Co(0001) on MoO2(−101) (tugarinovite structure) by ML-r2SCAN+rVV10 (remark: this method failed a lab check) => ideal work of separation (W_sep) 1.87 J m⁻²